- monoclinic Sc2Pd2In (space group P2/m): ML-DFT (r2SCAN) K/μ 2.8
- Pt6AlMg (space group I-42m): ML-DFT (r2SCAN) ρ × λ (best axis) 12 ×10⁻¹⁶ Ω m²
- monoclinic CoSb2HfO6 (space group C2/m): ML-r2SCAN+U magnetisation μ0M 0.00 T
- orthorhombic La2ZrRh3Ge3 (space group Amm2): ML-DFT (r2SCAN) hydrostatic bulk modulus 123 GPa
- Ta2Ti9NbB9O39 (space group P4mm): ML-DFT (r2SCAN) C44 85 GPa
- orthorhombic Ag2CaCr2O8 (space group Amm2): ML-r2SCAN shifted to the HSE06 gap lowest photon energy with direct absorption coefficient α_dir ≥ 10 μm⁻¹ 2.6 eV
- perovskite SrBiO3(10-1)/orthorhombic LaInO3(100): ML-r2SCAN+rVV10 interface dipole potential step ΔV -0.6 eV
- rhombohedral RbAsF6 (space group R-3): ML-DFT (r2SCAN) mean longitudinal optical phonon energy 29 meV
- orthorhombic DyTmO3 (space group Pnma), calculated at 300 K: ML-DFT (r2SCAN) lattice thermal conductivity of a polycrystal with 100 nm grains 1.4 W/m·K
- monoclinic MgAu8Zn2 (space group C2/m): ML-DFT (r2SCAN) localized surface plasmon resonance quality factor −ε1/ε2 at 633 nm 1.8
- orthorhombic Cd2ZnO3 (space group Cmc21), (110) surface: ML-DFT (r2SCAN) predicted Eg(surface) 0.4 eV
- tetragonal Zr3Cu8Si8Sn (space group P4mm): ML-DFT (r2SCAN) ε2^inter(1 eV) 37
- Ta6AsRu (space group Pm-3): ML-DFT (r2SCAN) visible transmittance T_vis at a film thickness of 10 nm 13 %
- orthorhombic TlPbI3 (space group Cmcm), (112) surface: ML-r2SCAN+rVV10 mean in-plane tensile surface stress 0.1 N/m
- triclinic C15Li13BrO5 (space group P-1): ML-r2SCAN+rVV10 spacing of the two lowest CBs 0.2 eV
- Na2ZrInPd4 (space group Immm): ML-r2SCAN+rVV10 theoretical density 7.7 g/cc